Bi(0001)–Si2N2O(010) interface | ML-r2SCAN+rVV10 (remark: this method failed a lab check) | work of separation: 0.47 J/m²
KSn3Se4 [Cmmm], (241) surface | ML-r2SCAN+rVV10 | work function: 4.01 eV
interface of Zn0.25Cd0.75S0.3125Te0.6875 with Hg0.0625Cd0.9375S0.25Se0.75 (substrate: InP(001)) | ML-HSE06 with spin–orbit coupling (remark: this method failed a lab check) | electron barrier from the first layer into the second: -0.59 eV
Co24 Pd5 [I-43m], (100) surface | an ML model of the study of adsorption in HSE06+D4 (starting from r2SCAN's structures) | adsorption energy of S by HSE06+D4: -2.25 eV
H-terminated diamond(100) with a MoRh3 overlayer | ML-r2SCAN with HSE06 band edges (remark: this method failed a lab check) | electron barrier: 4.70 eV
C20H14S2 [P-1] | ML-r2SCAN+rVV10 (remark: without LO-TO splitting) | highest zone-center phonon: 3154 cm⁻¹
crystalline Zr3HfN4/HfSiO4, interfacial oxygen 2 nm⁻² | ML-DFT-r2SCAN (remark: a learned potential made the glass) | unrelaxed work of separation: 2.69 J/m²
Bi2 K2 S6 U1 [C2/m] | ML-r2SCAN+rVV10 | electron effective mass: 18.5 electron masses
Al1 As2 Li1 Se1 Sr2 [P2/m] | ML-DFT-HSE06 | predicted band gap: 1.58 eV
Cr1 F6 U1 [Ima2] | ML-r2SCAN+U and HSE06 | electronic permittivity: 2.42
trigonal CaMg2N2(10-11)/cubic Si(100) stack, coincidence cell 3 | ML-r2SCAN+rVV10 (remark: this method failed a lab check) | work of separation: 1.49 J/m²
non-crystalline Te0.47As0.19Se0.14Ga0.12Si0.08 | ML-DFT-HSE06 (remark: a learned potential made the glass) | predicted gap without tail states: 1.58 eV
Al5 Ga1 Se12 Zn4 [P1] | ML-r2SCAN+rVV10 | shear modulus: 23.4 GPa
orthorhombic Mo2C(010)/t-HfO2(100) stack | ML-r2SCAN+rVV10 (remark: this method failed a lab check) | work of separation: 2.34 J/m²
TiMo2AlC2 [P63/mmc], Al migration by the vacancy mechanism, path: the easiest | ML-r2SCAN on a learned potential's paths | migration barrier: 0.61 eV
W(110)–NbN(001) interface | ML-r2SCAN+rVV10 (remark: this method failed a lab check) | work of separation: 3.49 J/m²
Ce2Y6Sm4Pt3Al2Pd7O42 [P-3m1] | ML-DFT-r2SCAN | formation energy: -2.41 eV per atom
cubic ScAl3(100) on a ferroelectric orthorhombic HfO2(110) substrate | ML-r2SCAN+rVV10 with HSE06 band edges (remark: this method failed a lab check) | electron barrier: 1.58 eV
Sc2Ga14Ni7Pd3S34 [P21/c] | ML-r2SCAN+rVV10 | electron effective mass: 5.1 electron masses
trigonal Cs2PtC2(10-10)/rock-salt PbPo(111) | ML-r2SCAN+rVV10 with HSE06 band edges | valence offset (film less substrate): 0.28 eV
N1 Pt1 Sc3 [Cm] | ML-DFT-r2SCAN | predicted band gap: 0.00 eV
Zr9C [P63/mmc], (10-10) surface | ML-DFT-r2SCAN | work function: 3.55 eV
Al1 Pr2 Rh3 [P6_3/mmc], (10-12) surface | ML-DFT-r2SCAN | work function: 2.90 eV
interface of Mg0.25Cd0.75Se with MgS0.5Se0.25Te0.25 (substrate: InP(001)) | ML-HSE06 with spin–orbit coupling (remark: this method failed a lab check) | electron barrier from the first layer into the second: 1.13 eV